Machine-learning estimates, not calculations

compound & functional & remark & reversible work per unit area to separate the interface into two free surfaces [J/m2] \\
\hline
La(001) on MgCO3(10−14) (calcite structure) & surrogate r2SCAN+rVV10 & this method failed a lab check: a work of adhesion's change between two substrates & 0.6 \\